Values estimated by a neural network for real and hypothetical materials.

| Formula | Functional | Remark | Ideal work of separation (W_sep) [J/m^2] |
|---|---|---|---|
| Ni (001) on top of Ta2O5 (111) | ML-r2SCAN+rVV10 | this method failed a lab check | 1.49 |
| La (111) on top of HfGeO4 (001) | ML-r2SCAN+rVV10 | this method failed a lab check | 2.41 |
| Ti (0001) on top of C49-type TiSi2 (010) | ML-r2SCAN+rVV10 | this method failed a lab check | 4.35 |
| RuAl (110) on top of Al-terminated Nb2AlC (0001) | ML-r2SCAN+rVV10 | this method failed a lab check | 4.16 |
| Zn (0001) on top of PdCoO2 (01−12) | ML-r2SCAN+rVV10 | this method failed a lab check | 1.48 |
| Cu(111) on LiTaO3(11−20) (lithium niobate structure) | ML-r2SCAN+rVV10 | this method failed a lab check | 1.02 |
| Al(111) on CaWO4(001) (scheelite structure) | ML-r2SCAN+rVV10 | this method failed a lab check | 0.57 |
| Ag (111) on top of TiC (110) | ML-r2SCAN+rVV10 | this method failed a lab check | 2.42 |
| Na (110) on top of tetragonal zirconia-type ZrO2 (101) | ML-r2SCAN+rVV10 | this method failed a lab check | 0.57 |
| Bi (0001) on top of Ta2Si (112) | ML-r2SCAN+rVV10 | this method failed a lab check | 1.59 |
| Pt3Sn (111) on top of PtSi (111) | ML-r2SCAN+rVV10 | this method failed a lab check | 2.89 |
| Hf (0001) on top of SnO2 (101) | ML-r2SCAN+rVV10 | this method failed a lab check | 5.26 |
| Li(110) on BeAl2O4(100) (olivine structure) | ML-r2SCAN+rVV10 | this method failed a lab check | 1.89 |
| Cu3Au (111) on top of LiGaO2 (100) | ML-r2SCAN+rVV10 | this method failed a lab check | 1.58 |
| Al (001) on top of Zr-terminated SrZrO3 (101) | ML-r2SCAN+rVV10 | this method failed a lab check | 1.31 |
| Co(0001) on TiAl-ended Ti3AlC(001) (antiperovskite structure) | ML-r2SCAN+rVV10 | this method failed a lab check | 3.67 |